| compound | symmetry | case | method | remark | (0/−1) defect level above the top of the valence band [eV] |
|---|---|---|---|---|---|
| SrCaSi | Pnma | B on Si's site | ML-DFT-HSE06 | further charges may be stable | 0.7 |
| ZnSnSbAs | Cc | tellurium atom occupying a tin lattice site (Te$_\text{Sn}$) | ML-DFT-HSE06 | further charges may be stable | 0.7 |
| Ca$_4$MgSi$_2$N$_6$ | Fddd | boron atom occupying a nitrogen lattice site (B$_\text{N}$) | ML-DD-RSH-CAM | further charges may be stable | 2.3 |
| In$_4$AsP$_3$ | P$\bar{4}$3m | carbon atom occupying a phosphorus lattice site (C$_\text{P}$) | ML-r2SCAN+rVV10 with HSE06 band edges | further charges may be stable | 0.0 |
| Li$_3$Zn$_2$SbO$_6$ | C2/m | nitrogen atom occupying an oxygen lattice site (N$_\text{O}$) | ML-DD-RSH-CAM | further charges may be stable | 3.2 |
| BeZn$_3$S$_4$ | P2$_1$/m | nitrogen atom occupying a sulfur lattice site (N$_\text{S}$) | ML-DFT-HSE06 | further charges may be stable | 0.3 |
| BeSnAs$_2$ | I$\bar{4}$2d | carbon atom occupying an arsenic lattice site (C$_\text{As}$) | ML-r2SCAN with HSE06 band edges | further charges may be stable | 0.0 |
| Ca$_2$GeSiF$_4$ | I$\bar{4}$ | fluorine monovacancy (V$_\text{F}$) | ML-r2SCAN with HSE06 band edges | further charges may be stable | 1.5 |
| PtS$_2$ | R$\bar{3}$m | platinum monovacancy (V$_\text{Pt}$) | ML-r2SCAN+rVV10 with HSE06 band edges | further charges may be stable | 1.4 |
| SrO$_2$ | C2/c | hydrogen interstitial defect (H$_\text{i}$) | ML-DFT-HSE06 | further charges may be stable | 1.4 |
| AgInO2 | C2/c | In on Ag's site | ML-r2SCAN with HSE06 band edges | further charges may be stable | 1.8 |
| LaCuSe$_2$ | P2$_1$/c | hydrogen interstitial defect (H$_\text{i}$) | ML-r2SCAN with HSE06 band edges | further charges may be stable | 0.8 |
| CsSiAsTe | P63mc | C on As's site | ML-DFT-HSE06 | further charges may be stable | 0.5 |
| Hf$_2$RhIrAs$_2$ | Pm | selenium atom occupying an arsenic lattice site (Se$_\text{As}$) | ML-DD-RSH-CAM | further charges may be stable | 0.7 |
| Sr$_4$Hf$_3$O$_{10}$ | I4/mmm | tungsten atom occupying a hafnium lattice site (W$_\text{Hf}$) | ML-r2SCAN with HSE06 band edges | further charges may be stable | 4.5 |
| MgSiN$_2$ | Pna2$_1$ | lithium atom occupying a magnesium lattice site (Li$_\text{Mg}$) | ML-DD-RSH-CAM | further charges may be stable | 1.5 |